Surrogate-model predictions

ML-HSE06 predicts that the 1NN complex of Ge on the Ga sublattice with Zn occupying one Ga site in β-Ga2O3 in C2/m (remark: shallow levels aren't counted) has a transition level above valence band (+1/0) of 0.61 eV.

surrogate HSE06 gives a complex of Nb at an Al site and a V_N vacancy in wurtzite AlN (remark: shallow levels aren't counted) a +2/+1 level relative to the VBM of 2.55 eV.